Surrogate-model predictions

anatase titanium(IV) oxide, C–Al defect pair (CTi–AlTi); ML-predicted HSE06 hybrid DFT; complex binding energy for Fermi energy at mid-gap (> 0 is attractive) 0.36 eV
baddeleyite-type hafnium dioxide, Na–C defect pair (NaHf–CO); ML-estimated HSE06 hybrid DFT (remark: shallow levels aren't counted); trap level E_t − E_v (3+/+) 2.38 eV
4H-SiC (space group P63mc), Sc on C's site next to Zn on C's site; estimated HSE06 hybrid DFT (remark: shallow levels aren't counted); trap level E_t − E_v (0/-) 1.61 eV
hexagonal La2O3 (space group P-3m1), vacancy of La next to interstitial Fe; ML-predicted HSE06 hybrid DFT (remark: shallow levels aren't counted); trap depth E_c − E_t (2+/+) 4.44 eV
m-zirconium oxide, complex formed by vanadium in an interstitial position and Si replacing Zr; ML-predicted HSE06 hybrid DFT; complex binding energy for (Si_Zr-vanadiumᵢ)• formed from Si_Zr× + vanadiumᵢ• (> 0 is attractive) 1.14 eV
ordered zinc blende Si₀.₅Ge₀.₅ (space group #216), interstitial Co (Coᵢ) diffusion, 1- charge state; ML-predicted HSE06 hybrid DFT; migration barrier 0.6 eV
tetragonal tin(II) oxide (space group #129), interstitial Lu (Luᵢ) diffusion, 3+ charge state; ML-estimated r2SCAN meta-GGA; migration barrier 1.1 eV
diamond-cubic elemental silicon (space group #227), interstitial Cr (Crᵢ) diffusion, neutral charge state; ML-estimated r2SCAN meta-GGA; migration barrier 0.95 eV
monoclinic gallia, Se–Se defect pair (SeO–SeO); ML-estimated HSE06 hybrid DFT (remark: shallow levels aren't counted); trap level E_t − E_v (4+/2+) 0.8 eV
cubic Cu₂O (dicopper oxide) (space group #224), vacancy–N defect pair (VCu–NO); ML-estimated HSE06 hybrid DFT; complex binding energy for (N_O-Vac_Cu)′ formed from N_O× + Vac_Cu′ (> 0 is attractive) 0.35 eV
ZB gallium monoarsenide, Ta–In defect pair (TaGa–InGa); surrogate HSE06 hybrid DFT (remark: shallow levels aren't counted); trap level E_t − E_v (2+/+) 0.6 eV
α-aluminium oxide, Fe–Cl defect pair (FeAl–ClO); ML-HSE06 hybrid DFT; complex binding energy for (Cl_O-Fe_Al)′′′ formed from Cl_O′ + Fe_Al′′ (> 0 is attractive) 1.24 eV
fluorite-type nickel disilicide (space group #225), migration of the Mg_Si–Vac_Si pair; estimated r2SCAN meta-GGA; migration barrier 1.97 eV
cubic yttrium(III) oxide, Zn–Ca defect pair (ZnY–CaY); ML-estimated HSE06 hybrid DFT; complex binding energy for (Ca_Y-Zn_Y)× formed from Ca_Y′ + Zn_Y• (> 0 is attractive) 0.74 eV
diamond-cubic germanium (space group #227), interstitial P (Pᵢ) diffusion, neutral charge state; surrogate r2SCAN meta-GGA; migration barrier 0.46 eV
cubic Sc2O3 (space group Ia-3), Al on Sc's site next to Zn on Sc's site; ML-HSE06 hybrid DFT; complex binding energy for Fermi energy at the conduction band edge (> 0 is attractive) 0.28 eV